Machine-learning estimates, not calculations

formula	symmetry	system	method	remark	result
silicon	-	Ag on Si's site next to interstitial O	ML-HSE06	shallow levels aren't counted	transition level above valence band (0/-1) 0.79 eV
4H-SiC	-	first-neighbour pair formed by Sc on the Si sublattice and Cl at a site normally held by C	ML-predicted HSE06	-	pair binding energy (Cl_C(+3) + Sc_Si(-1) → Cl_C–Sc_Si(+2)) 2.28 eV
monoclinic HfO2	P21/c	interstitial K next to interstitial Na	ML-HSE06	shallow levels aren't counted	thermodynamic +2/0 level above the valence band 5.16 eV
β-Ga2O3	C2/m	1NN complex of In at a site normally held by Ga with substitutional La on the Ga site	ML-predicted HSE06	-	binding energy (positive if they attract) (Fermi level at the host's own trapped hole's level) 0.01 eV
w-AlN	-	C_Al substitution paired with S substituting for N	estimated HSE06	shallow levels aren't counted	0/-1 thermodynamic level (from VBM) 4.33 eV
tetragonal SrTiO3	-	substitutional Mg on the Ti site and Mn at a site normally held by Ti side by side	ML-estimated HSE06	-	Fermi-level-dependent binding energy at the host's own trapped hole's level 0.23 eV
α-Al2O3	-	interstitial H paired with the Be-on-Al substitution at nearest-neighbour distance	ML-HSE06	shallow levels aren't counted	+2/+1 level, VBM-referenced 0.52 eV
bixbyite In2O3	-	K_i defect adjacent to W occupying one In site	surrogate HSE06	-	neutral complex dissociation energy -0.58 eV
hexagonal GaN	-	Na_Ga substitution next to phosphorus replacing a nitrogen atom	ML-predicted HSE06	shallow levels aren't counted	+4/+2 level below the conduction band minimum 2.8 eV
baddeleyite (ZrO2)	-	Ba atom occupying a Zr site next to a Fe atom at an interstitial site	ML-HSE06	shallow levels aren't counted	E(+1/0) − E_VBM 2.15 eV
wurtzite ZnO	-	Ba_Zn-Ga_Zn pair	surrogate HSE06	-	binding energy with pair and constituents neutral 0.09 eV
β-Si3N4	-	bromine on the nitrogen site paired with tantalum replacing a silicon atom	surrogate HSE06	shallow levels aren't counted	-2/-3 level relative to the VBM 5.55 eV
α-quartz SiO2	-	interstitial C next to interstitial Fe	ML-predicted HSE06	shallow levels aren't counted	ε(+3/+2) referenced to the valence band edge 0.47 eV
bulk hexagonal BN	-	first-neighbour pair formed by C at a site normally held by B and a single Si atom replacing B	ML-predicted HSE06	shallow levels aren't counted	thermodynamic charge transition level (+2/+1) from the valence band 2.24 eV
anatase TiO2	-	Be on Ti's site next to C on O's site	ML-estimated HSE06	-	binding energy (positive if they attract) (Be_Ti(-2) + C_O(+4) → Be_Ti–C_O(+2)) 2.57 eV
HfZrO4	Pc	Ga_Hf-La_Zr pair, an ordered alloy	ML-estimated HSE06	shallow levels aren't counted	ε(-2/-4) measured down from the conduction band edge 0.13 eV